Within ML-DD-RSH-CAM, a calcium interstitial ($\mathrm{Ca_{i}}$) in fluorite CaF$_{2}$ (remark: further charges may be stable) is found to have a donor level (0/1+) above E$_{v}$ of 8.97 eV.
Within ML-r2SCAN with HSE06 band edges, a carbon dopant on an oxygen site (CO) in monoclinic BaWTeO$_{5}$F$_{2}$ (space group No. 14) (remark: further charges may be stable) is found to have a donor level (0/1+) above E$_{v}$ of 2.70 eV.
Within ML-r2SCAN with HSE06 band edges, a chlorine dopant on an oxygen site (ClO) in orthorhombic Y$_{3}$AlO$_{6}$ (space group No. 36) (remark: further charges may be stable) is found to have a donor level (0/1+) above E$_{v}$ of 5.17 eV.
Within ML-HSE06 hybrid DFT, Cl on Se's site in GaSe (space group P63/mmc) (remark: further charges may be stable) is found to have a donor level (0/1+) above E$_{v}$ of 1.19 eV.
Within ML-r2SCAN with HSE06 band edges, a chlorine dopant on an oxygen site (ClO) in alpha-HfW$_{2}$O$_{8}$ (remark: further charges may be stable) is found to have a donor level (0/1+) above E$_{v}$ of 3.85 eV.
A magnesium interstitial ($\mathrm{Mg_{i}}$) in trigonal SrMg$_{2}$Bi$_{2}$ (space group No. 164) was studied in ML-r2SCAN+rVV10 with HSE06 band edges (remark: further charges may be stable), where its donor level (0/1+) above E$_{v}$ equals 1.00 eV.
Within ML-r2SCAN with HSE06 band edges, a chlorine dopant on an oxygen site (ClO) in monoclinic MgMo$_{2}$O$_{7}$ (space group No. 4) (remark: further charges may be stable) is found to have a donor level (0/1+) above E$_{v}$ of 3.47 eV.
Interstitial H in YZnInSe3 (space group Pnma) was studied in ML-HSE06 hybrid DFT (remark: further charges may be stable), where its donor level (0/1+) above E$_{v}$ equals 0.82 eV.
A zinc dopant on a copper site (ZnCu) in tetragonal Cu$_{2}$InFeS$_{4}$ (space group No. 121) was studied in ML-HSE06 hybrid DFT (remark: further charges may be stable), where its donor level (0/1+) above E$_{v}$ equals 1.25 eV.
Within ML-r2SCAN with HSE06 band edges, an oxygen interstitial ($\mathrm{O_{i}}$) in orthorhombic CaGaO(LaO$_{3}$) (space group No. 37) (remark: further charges may be stable) is found to have a donor level (0/1+) above E$_{v}$ of 0.94 eV.
Within ML-HSE06 hybrid DFT, a tellurium monovacancy (VTe) in trigonal Cs$_{9}$Ga$_{6}$B$_{3}$Te$_{4}$Se$_{2}$S$_{12}$ (space group No. 156) (remark: further charges may be stable) is found to have a donor level (0/1+) above E$_{v}$ of 0.90 eV.
Within ML-r2SCAN with HSE06 band edges, an oxygen interstitial ($\mathrm{O_{i}}$) in triclinic Na$_{2}$W$_{2}$O$_{7}$ (space group No. 2) (remark: further charges may be stable) is found to have a donor level (0/1+) above E$_{v}$ of 1.52 eV.
A niobium dopant on a titanium site (NbTi) in triclinic ordered CaZr$_{0.5}$Ti$_{0.5}$SiO$_{5}$ (space group No. 2) was studied in ML-HSE06 hybrid DFT (remark: further charges may be stable), where its donor level (0/1+) above E$_{v}$ equals 3.94 eV.
An iron dopant on a nickel site (FeNi) in monoclinic ordered Sr$_{1.75}$Ca$_{0.25}$NiO$_{3}$ (space group No. 10) was studied in ML-r2SCAN with HSE06 band edges (remark: further charges may be stable), where its donor level (0/1+) above E$_{v}$ equals 2.17 eV.
Within ML-HSE06 hybrid DFT, a samarium dopant on a mercury site (SmHg) in cubic ordered Hg$_{0.125}$Zn$_{0.875}$S (space group No. 216) (remark: further charges may be stable; 4f levels left out) is found to have a donor level (0/1+) above E$_{v}$ of 2.61 eV.
Within ML-r2SCAN with HSE06 band edges, a silicon dopant on an iron site (SiFe) in monoclinic FeNbO$_{4}$ (space group No. 12) (remark: further charges may be stable) is found to have a donor level (0/1+) above E$_{v}$ of 3.45 eV.
Within ML-HSE06 hybrid DFT, a tellurium dopant on an oxygen site (TeO) in rhombohedral CaMg(CO$_{3}$)$_{2}$ (space group No. 148) (remark: further charges may be stable) is found to have a donor level (0/1+) above E$_{v}$ of 2.15 eV.
A sodium interstitial ($\mathrm{Na_{i}}$) in tetragonal NaCoPtO$_{4}$ (space group No. 91) was studied in ML-HSE06 hybrid DFT (remark: further charges may be stable), where its donor level (0/1+) above E$_{v}$ equals 2.51 eV.
Within ML-DD-RSH-CAM, a fluorine monovacancy (VF) in orthorhombic CsSc$_{3}$F$_{10}$ (space group No. 51) (remark: further charges may be stable) is found to have a donor level (0/1+) above E$_{v}$ of 8.68 eV.
Within ML-HSE06 hybrid DFT, nickel on the yttrium site (NiY) in monoclinic YNi$_{2}$BiH$_{14}$C$_{19}$O$_{8}$ (space group No. 14) (remark: further charges may be stable) is found to have a donor level (0/1+) above E$_{v}$ of 0.01 eV.
Within ML-HSE06 hybrid DFT, Cl on O's site in BaCa2MgGe2O8 (space group P-3m1) (remark: further charges may be stable) is found to have a donor level (0/1+) above E$_{v}$ of 4.33 eV.
Silicon on the selenium site (SiSe) in monoclinic SiSe$_{2}$ (space group No. 14) was studied in ML-r2SCAN with HSE06 band edges (remark: further charges may be stable), where its donor level (0/1+) above E$_{v}$ equals 0.84 eV.
A lanthanum dopant on a strontium site (LaSr) in orthorhombic SrIn$_{2}$O$_{4}$ (space group No. 62) was studied in ML-r2SCAN with HSE06 band edges (remark: further charges may be stable), where its donor level (0/1+) above E$_{v}$ equals 3.47 eV.
A sodium interstitial ($\mathrm{Na_{i}}$) in trigonal Na$_{2}$PtF$_{6}$ (space group No. 150) was studied in ML-HSE06 hybrid DFT (remark: further charges may be stable), where its donor level (0/1+) above E$_{v}$ equals 3.37 eV.
Niobium on the lanthanum site (NbLa) in scheelite LaNbO$_{4}$ was studied in ML-HSE06 hybrid DFT (remark: further charges may be stable), where its donor level (0/1+) above E$_{v}$ equals 4.10 eV.
A ruthenium dopant on a magnesium site (RuMg) in rhombohedral MgGeO$_{3}$ (space group No. 148) was studied in ML-DD-RSH-CAM (remark: further charges may be stable), where its donor level (0/1+) above E$_{v}$ equals 5.02 eV.
Within ML-r2SCAN+rVV10 with HSE06 band edges, selenium on the magnesium site (SeMg) in orthorhombic ordered Mg$_{0.75}$Zn$_{0.25}$Se (space group No. 31) (remark: further charges may be stable) is found to have a donor level (0/1+) above E$_{v}$ of 0.85 eV.
A fluorine dopant on an oxygen site (FO) in monoclinic TiGe$_{2}$O$_{6}$ (space group No. 5) was studied in ML-r2SCAN with HSE06 band edges (remark: further charges may be stable), where its donor level (0/1+) above E$_{v}$ equals 3.92 eV.
Within ML-HSE06 hybrid DFT, Se on O's site in CsKLiBiO3 (space group P21/m) (remark: further charges may be stable) is found to have a donor level (0/1+) above E$_{v}$ of 0.80 eV.
Within ML-DD-RSH-CAM, As on Se's site in CdAlAsSe (space group R3m) (remark: further charges may be stable) is found to have a donor level (0/1+) above E$_{v}$ of 0.16 eV.
Within ML-r2SCAN with HSE06 band edges, an antimony monovacancy (VSb) in trigonal CsSbTeO$_{6}$ (space group No. 149) (remark: further charges may be stable) is found to have a donor level (0/1+) above E$_{v}$ of 2.04 eV.
Within ML-DD-RSH-CAM, interstitial H in Lu2Ti4O11 (space group C2/c) (remark: further charges may be stable) is found to have a donor level (0/1+) above E$_{v}$ of 4.66 eV.